ScTi7FeOs2 (R3m)
functional: ML-r²SCAN
transverse sound speed: 2.85 km/s

Sr₂Pt₄SiNi₃ (P4̄m2, #115)
functional: ML-r²SCAN
transverse sound speed: 2.01 km/s

Ba₃CuGa₃Si₂ (P6̄m2, #187)
functional: ML-r²SCAN
transverse sound speed: 2.22 km/s

Hf₃V₈Mn (P3m1, #156)
functional: ML-r²SCAN
transverse sound speed: 1.64 km/s

YGdO₃ (R3̄, #148)
functional: ML-r²SCAN
transverse sound speed: 3.09 km/s

CoCu₇ (Fm3̄m, #225)
functional: ML-r²SCAN
transverse sound speed: 2.59 km/s

LaNiIr (P6̄m2, #187)
functional: ML-r²SCAN
transverse sound speed: 1.76 km/s

MgC2RhB (P4/mmm)
functional: ML-r²SCAN
transverse sound speed: 3.87 km/s

Ti5Al5Ag4Au6 (P4/mmm)
functional: ML-r²SCAN
transverse sound speed: 2.11 km/s

MnNi₃Pt₄ (Pmm2, #25)
functional: ML-r²SCAN
transverse sound speed: 2.32 km/s

Ca2Co2In2B (C2/m)
functional: ML-r²SCAN
transverse sound speed: 2.35 km/s

Ba₅Ti₂N₆ (P1̄, #2)
functional: ML-r²SCAN
transverse sound speed: 2.31 km/s